Machine-learning estimates, not calculations

According to ML-estimated HSE06, the Cd_Zr-Ta_Zr pair in m-ZrO2 (remark: shallow levels aren't counted) has a +1/0 charge-state transition energy above the VBM of 0.96 eV.
According to ML-predicted HSE06, Lu on Al's site next to Mo on Al's site in wurtzite AlN (P63mc) has a binding energy for all-neutral constituents of 0.22 eV.
At the estimated HSE06 level, the first-neighbour pair formed by substitutional Cd on the Zn site and Mg occupying one Ga site in InGaZnO4 (P2/m) (an ordered alloy) shows a binding energy of the +1 complex of 0.11 eV.
According to surrogate HSE06, the Ga_Si-Zn_C pair in 4H-SiC (P63mc) (remark: shallow levels aren't counted) has a (-1/-2) level measured from the valence band maximum of 1.96 eV.
According to ML-predicted HSE06, Lu on Hf's site next to interstitial Co in monoclinic HfO2 has a pair binding energy at total charge 0 of 0.41 eV.
At the estimated HSE06 level, the Ag_Zr-Ga_Hf pair in HfZrO4 (Pc) (an ordered alloy) (remark: shallow levels aren't counted) shows a thermodynamic -3/-4 level above the valence band of 2.08 eV.
According to ML-estimated HSE06, the Be_i defect and the Mo_Si substitutional defect on neighbouring sites in diamond cubic Si (remark: shallow levels aren't counted) has a ε(+2/+1) above the valence band maximum of 0.54 eV.
According to ML-HSE06, a nearest-neighbor pair of an extra, interstitial Cu atom and Li in place of one Be atom in wurtzite BeO has a binding energy (Fermi level at the valence band's top) of 1.46 eV.
At the surrogate HSE06 level, a complex of a lithium atom occupying a tin site and a Li_i interstitial in rutile SnO2 shows a binding energy (positive if they attract) (Fermi level at the valence band's top) of 0.38 eV.
According to surrogate HSE06, a nearest-neighbor pair of K on the La site and B in place of one La atom in hexagonal La2O3 (remark: shallow levels aren't counted) has a -2/-4 level, VBM-referenced of 4.92 eV.
At the surrogate HSE06 level, a complex of a Fe_Si substitution and Zr substituting for Si in beta-Si3N4 (P63/m) shows a defect-pair binding energy for Fe_Si(-2) + Zr_Si(0) → Fe_Si–Zr_Si(-2) of 0.46 eV.
At the estimated HSE06 level, Sn on Zn's site next to W on Zn's site in zinc-blende ZnS shows a binding energy, neutral complex from neutral partners of 0.53 eV.
According to ML-estimated HSE06, the S_Ge-Te_Ge complex in germanium (remark: shallow levels aren't counted) has a transition level for +2/0 relative to the VBM of 0.65 eV.
At the ML-HSE06 level, a nearest-neighbor pair of Si on the Al site and Be on the Al site in α-Al2O3 shows a binding energy (Fermi level at the valence band's top) of -0.44 eV.
According to estimated HSE06, a B_Ga substitution paired with lithium replacing a gallium atom in β-Ga2O3 has a complex binding energy, B_Ga(+1) + Li_Ga(+1) → B_Ga–Li_Ga(+2) of 0.62 eV.
At the ML-predicted HSE06 level, an extra C atom between lattice sites and B occupying one Ga site side by side in wurtzite GaN shows a fixed-charge binding energy (q = +2) of 2.25 eV.
At the surrogate HSE06 level, arsenic at an oxygen site paired with an extra, interstitial copper atom in c-In2O3 (remark: shallow levels aren't counted) shows a ε(+7/+6) − E_V of 0.26 eV.
At the ML-predicted HSE06 level, a complex of Ga substituting for Si and a Be atom at an interstitial site in SiGe, ordered as zinc blende (the real alloy is random) (remark: shallow levels aren't counted) shows a +1/-1 level below the conduction band minimum of 0.33 eV.
According to ML-predicted HSE06, a C interstitial beside a Be atom at an interstitial site in Si2N2O (Cmc21) has a binding energy for Be_i(0) + C_i(0) → Be_i–C_i(0) of 3.95 eV.
At the ML-estimated HSE06 level, Nb on Y's site next to interstitial Ni in bixbyite Y2O3 (remark: shallow levels aren't counted) shows a location of ε(+1/0) above the valence band edge of 4.1 eV.
At the estimated r2SCAN level, migration of interstitial Fe in WSe2 (P63/mmc) (bulk 2H, charge 0) shows a migration barrier of 1.09 eV.
According to estimated HSE06, the As_O-Cl_O pair in wurtzite ZnO (remark: shallow levels aren't counted) has a +1/0 ionization level above the VBM of 1.26 eV.
At the ML-HSE06 level, a Fe_Cu substitution next to a Nb_Cu substitution in cuprite (Cu2O) (remark: shallow levels aren't counted) shows a +3/+2 thermodynamic level (from VBM) of 0.25 eV.